Estimates for ideal, clean interfaces

We ran ML-r²SCAN+rVV10 on V3S(101) with a LaZn5(0001) overlayer and found that its interfacial work of separation is 2.9 J/m².

We ran ML-r²SCAN+rVV10 on Ta2Se3(10-1) with an AcH2(110) overlayer and found that its interfacial work of separation is 1.1 J/m².

We ran ML-r²SCAN+rVV10 on R-3 La4Ti3O12(01-12) on Pnma LaFeO3(110) and found that its interfacial work of separation is 2.2 J/m².

We ran ML-r²SCAN+rVV10 on I4/mmm K2HgO2(001) on Fm-3m Na2S(111) and found that its interfacial work of separation is 0.5 J/m².

When NdHg(110) with a Ta(110) overlayer is calculated with ML-r²SCAN+rVV10, the interfacial work of separation is 2.8 J/m².

When C2/m NbSb2(20-1) on P4/mmm TiAl(001) is calculated with ML-r²SCAN+rVV10, the interfacial work of separation is 3.5 J/m².

When WB(001) with a PtIn2(111) overlayer is calculated with ML-r²SCAN+rVV10, the interfacial work of separation is 2 J/m².

When Be(0001) on LiGaO2(010) (β-NaFeO2 structure) is calculated with ML-r²SCAN+rVV10 (remark: this method failed a lab check: a work of adhesion's change between two substrates), the interfacial work of separation is 1.6 J/m².